# Neural-network predictions (not simulated directly)

Calculations on the Cr (110)/berlinite-structured GaPO₄ (01−12) interface with ML-r²SCAN+rVV10 with HSE06 band edges yield an n-type Schottky barrier height of 2.49 eV.
With ML-r²SCAN, with PBEsol+U's ε∞, we obtain for Sc₂CrNbO₆ (P6₃/mmc, no. 194) a low-frequency dielectric constant of 23.2.